Output of a DFT surrogate for known or invented materials:

When tetragonal MgF2(110) covered by orthorhombic PdSe2(001) is calculated with ML-r²SCAN+rVV10 with HSE06 band edges, the barrier height for holes going from PdSe2 to MgF2 is 6.15 eV.
We ran ML-r²SCAN+rVV10 with HSE06 band edges on Fd-3m Ge(110) on Pnma La2TiO5(001) and found that its barrier height for holes going from Ge to La2TiO5 is 3.61 eV.
We ran ML-r²SCAN+rVV10 with HSE06 band edges on rhombohedral Al2O3(0001) covered by hexagonal K3P(0001) and found that its barrier height for holes going from K3P to Al2O3 is 3.65 eV.
We ran ML-r²SCAN+rVV10 with HSE06 band edges on hexagonal AlN(0001)A covered by tetragonal Cu2ZnGeS4(001) and found that its barrier height for holes going from Cu2ZnGeS4 to AlN is 1.32 eV.
We ran ML-r²SCAN+rVV10 with HSE06 band edges on stannite Ag2ZnSnS4(110) covered by hexagonal SrCuAs(0001) and found that its barrier height for holes going from SrCuAs to Ag2ZnSnS4 is 1.22 eV.
We ran ML-r²SCAN+rVV10 with HSE06 band edges on orthorhombic OsP2(010) covered by orthorhombic Ca2Si(001) and found that its barrier height for holes going from Ca2Si to OsP2 is 0.95 eV.
When P4/nmm BiOF(001) on I4/mmm Ba2ZnN2(110) is calculated with ML-r²SCAN+rVV10 with HSE06 band edges, the barrier height for holes going from BiOF to Ba2ZnN2 is -3.32 eV.
We ran ML-r²SCAN+rVV10 with HSE06 band edges on I4/mmm Ba3In2O6(001) on R-3m Sb2Te3(0001) and found that its barrier height for holes going from Ba3In2O6 to Sb2Te3 is -0.89 eV.
When tetragonal AlInP2(100) [zincblende (110)] covered by orthorhombic SrSnO3(010), coincidence cell 2 is calculated with ML-r²SCAN+rVV10 with HSE06 band edges, the barrier height for holes going from SrSnO3 to AlInP2 is -2.40 eV.
When cubic SnTe(111) covered by cubic CdS(111)A is calculated with ML-r²SCAN+rVV10 with HSE06 band edges, the barrier height for holes going from CdS to SnTe is -1.98 eV.
When orthorhombic Ba2ZnAs2(010) covered by rhombohedral NaNO3(10-11) is calculated with ML-r²SCAN+rVV10 with HSE06 band edges, the barrier height for holes going from NaNO3 to Ba2ZnAs2 is -4.50 eV.
We ran ML-r²SCAN+rVV10 with HSE06 band edges on R3m BaTiO3(11-20) on Fm-3m NaBr(110) and found that its barrier height for holes going from BaTiO3 to NaBr is 0.00 eV.
We ran ML-r²SCAN+rVV10 with HSE06 band edges on orthorhombic CsPbBr3(010) covered by rhombohedral RbSmO2(10-14) (remark: 4f levels left out) and found that its barrier height for holes going from RbSmO2 to CsPbBr3 is -0.95 eV.
We ran ML-r²SCAN+rVV10 with HSE06 band edges on HfO2(010) (Pbca) covered by orthorhombic BaSiN2(010) and found that its barrier height for holes going from BaSiN2 to HfO2 is 4.74 eV.
When hexagonal GaN(10-10) covered by cubic RbGeI3(110) is calculated with ML-r²SCAN+rVV10 with HSE06 band edges, the barrier height for holes going from RbGeI3 to GaN is 2.14 eV.
We ran ML-r²SCAN+rVV10 with HSE06 band edges on rhombohedral Ga2O3(10-11) covered by cubic CeO2(110), coincidence cell 2 and found that its barrier height for holes going from CeO2 to Ga2O3 is 0.72 eV.
We ran ML-r²SCAN+rVV10 with HSE06 band edges on spinel MgIn2S4(100) covered by perovskite LaLuO3(100) and found that its barrier height for holes going from LaLuO3 to MgIn2S4 is -0.76 eV.
We ran ML-r²SCAN+rVV10 with HSE06 band edges on TiO2(100) (P4_2/mnm) covered by cubic CdTe(110) and found that its barrier height for holes going from CdTe to TiO2 is 2.56 eV.
When CaFe2O4-type SrIn2O4(101) covered by hexagonal ZnO(10-10), coincidence cell 2 is calculated with ML-r²SCAN+rVV10 with HSE06 band edges, the barrier height for holes going from ZnO to SrIn2O4 is 0.58 eV.
When SiC(110) (F-43m) covered by tetragonal CuAlSe2(101) is calculated with ML-r²SCAN+rVV10 with HSE06 band edges, the barrier height for holes going from CuAlSe2 to SiC is 0.64 eV.
When rhombohedral NaScO2(10-14) covered by cubic CdTe(100) is calculated with ML-r²SCAN+rVV10 with HSE06 band edges, the barrier height for holes going from CdTe to NaScO2 is 1.98 eV.
When cubic ScNiBi(110) covered by cubic AlAs(110) is calculated with ML-r²SCAN+rVV10 with HSE06 band edges, the barrier height for holes going from AlAs to ScNiBi is -1.34 eV.
We ran ML-r²SCAN+rVV10 with HSE06 band edges on pyrite-type PtAs2(100) covered by rock-salt MgO(100) and found that its barrier height for holes going from MgO to PtAs2 is -1.18 eV.
When tetragonal Sr3SiO5(100) covered by β-ThCl4(100) is calculated with ML-r²SCAN+rVV10 with HSE06 band edges, the barrier height for holes going from ThCl4 to Sr3SiO5 is -2.00 eV.